Machine-learning estimates, not calculations

With ML-estimated r²SCAN+rVV10, we obtain for fluorite-type DyH2(111) on an orthorhombic Pd3S(111) substrate a work of separation per unit area of 2.65 J/m².
With ML-estimated r²SCAN+rVV10, we obtain for Fd-3m LaRh2(110) on Cmcm ZrGe2(010) a work of separation per unit area of 3.49 J/m².
With ML-estimated r²SCAN+rVV10, we obtain for cubic LuRh2(100) on an orthorhombic Pd7Se4(100) substrate a work of separation per unit area of 3.81 J/m².
Calculations on CsCl-type TbZn(110) on a rhombohedral KTbS2(0001) substrate with ML-estimated r²SCAN+rVV10 (remark: this method failed a lab check: work of separation) yield a work of separation per unit area of 0.36 J/m².